Compound & Method & Remark & Static dielectric constant \\
\hline
a-Nb$_{16}$S$_{36}$Sb$_{48}$ & ML-r2SCAN meta-GGA & a learned potential made the glass & 29.3 \\
a-SiMgO$_{x}$N$_{y}$ (Si:Mg = 75:25, O:N = 73:27) & ML-r2SCAN meta-GGA & a learned potential made the glass & 6.76 \\
a-Sn$_{0.5}$In$_{0.35}$W$_{0.1}$Zr$_{0.05}$O$_{1.925}$ & ML-r2SCAN meta-GGA & a learned potential made the glass & 15.8 \\
amorphous Ti31In17Te28Se24 & ML-r2SCAN meta-GGA & a learned potential made the glass & 25.2 \\
amorphous P52Al24Zr24 oxide & ML-r2SCAN meta-GGA & a learned potential made the glass & 7.20 \\
a-In$_{0.68}$Ga$_{0.13}$Sn$_{0.1}$Al$_{0.09}$O$_{1.55}$ & ML-r2SCAN meta-GGA & a learned potential made the glass & 14.9 \\
amorphous B74P20Mo6 oxide & ML-r2SCAN meta-GGA & a learned potential made the glass & 4.39 \\
amorphous Nb$_{2}$O$_{5}$-ZrO$_{2}$-HfO$_{2}$ (molar ratio 37:52.1:11) & ML-r2SCAN meta-GGA & a learned potential made the glass & 22.8 \\
a-Y$_{0.53}$Zr$_{0.47}$O$_{1.735}$ & ML-r2SCAN meta-GGA & a learned potential made the glass & 21.1 \\
a-SiAlO$_{x}$N$_{y}$ (Si:Al = 95:5, O:N = 16:84) & ML-r2SCAN meta-GGA & a learned potential made the glass & 8.0 \\
a-Zr$_{0.48}$Bi$_{0.33}$Al$_{0.1}$Zn$_{0.09}$O$_{1.695}$ & ML-r2SCAN meta-GGA & a learned potential made the glass & 23.0 \\
a-Sn$_{0.73}$Ga$_{0.14}$In$_{0.13}$O$_{1.865}$ & ML-r2SCAN meta-GGA & a learned potential made the glass & 14.5 \\